# ML estimates for real and hypothetical materials (not calculations)

crystal & space group & functional & E_f [eV atom⁻¹] \\
\hline
Ag3RhTiO5 & Cmcm, No. 63 & ML-r²SCAN & -1.29 \\
SrCa2Mg2GeS6 & P31, No. 144 & ML-r²SCAN & -1.80 \\